# Values estimated by a neural network for materials that may not exist (not calculations)

ML-hybrid DFT (HSE06) gives the barium aluminum iron oxide BaAlFeO$_{4}$ [P6$_{3}$22] an electronic permittivity of 3.19.

ML-r2SCAN and HSE06 predicts that the magnesium scandium oxide Mg$_{2}$ScO$_{4}$ [C2/c] has an electronic permittivity of 3.27.

ML-hybrid DFT (HSE06) gives Ba6InCr(YO3)6 [R-3] an electronic permittivity of 3.84.

ML-r2SCANh predicts that the yttrium indium oxide Y$_{3}$In$_{5}$O$_{12}$ [Ia$\bar{3}$d] has an electronic permittivity of 3.97.

ML-r2SCAN and HSE06 gives NaC$_{2}$Co$_{2}$N$_{3}$ [C2/c] an electronic permittivity of 4.65.

ML-hybrid DFT (HSE06) predicts that the magnesium aluminum titanium oxide Mg$_{11}$Al$_{6}$Ti$_{6}$O$_{32}$ [R$\bar{3}$m] has an electronic permittivity of 3.47.

ML-r2SCAN and r2SCAN+rVV10 predicts that the strontium yttrium silver telluride SrYAgTe$_{3}$ [Cmcm] has an electronic permittivity of 8.1.

ML-HSE06, on the structure from r2SCAN+U predicts that Ca$_{2}$MnSbO$_{6}$ [C2/m] has an electronic permittivity of 4.16.

ML-r2SCAN+U and HSE06 predicts that the manganese vanadium oxide MnV$_{2}$O$_{6}$ [P$\bar{1}$] has an electronic permittivity of 5.20.

ML-DFT (r2SCAN) gives Ag$_{2}$ThSeO$_{6}$ [R$\bar{3}$] an electronic permittivity by r2SCAN of 5.12.

ML-r2SCAN and r2SCAN+rVV10 gives NH$_{4}$(HF)$_{4}$F [I4$_{1}$/a] an electronic permittivity of 1.89.

ML-DFT (r2SCAN) predicts that SrMnOS [Pnma] has an electronic permittivity by r2SCAN of 4.44.

ML-r2SCAN+U and HSE06 predicts that the rubidium nickel fluoride Rb$_{2}$NiF$_{4}$ [I4/mmm] has an electronic permittivity of 2.19.

ML-hybrid DFT (HSE06) predicts that the beryllium tin sulfide Be$_{2}$SnS$_{4}$ [P2$_{1}$/c] has an electronic permittivity of 5.35.

ML-r2SCANh predicts that Na2Zr5Mo3O20 [Pnc2] has an electronic permittivity of 3.92.

ML-hybrid DFT (HSE06) predicts that Al2Te2S [Imm2] has an electronic permittivity of 5.98.

ML-hybrid DFT (HSE06) predicts that Ba2SrO4 [Pnma] has an electronic permittivity of 3.48.

ML-DFT (r2SCAN) gives CuBi2Nb2O9 [I4/mmm] an electronic permittivity by r2SCAN of 6.48.

ML-DFT (r2SCAN) predicts that X1-Lu$_{2}$SiO$_{5}$ has an electronic permittivity of 3.49.

ML-r2SCAN and r2SCAN+rVV10 predicts that Al$_{2}$GaTe$_{2}$SeBr$_{3}$ [Pm] has an electronic permittivity of 4.69.

ML-hybrid DFT (HSE06) predicts that Bi2Te3 [R-3m] has an electronic permittivity of 22.8.

ML-DFT (r2SCAN) gives the silver platinum rhodium oxide Ag$_{3}$PtRh$_{3}$O$_{8}$ [C2/m] an electronic permittivity of 8.5.

ML-hybrid DFT (HSE06) predicts that tetragonal Li2CuTaTe4 [P-42m] has an electronic permittivity of 4.99.

ML-hybrid DFT (HSE06) gives the lutetium bismuth oxide LuBiO$_{3}$ [Pnn2] an electronic permittivity of 4.62.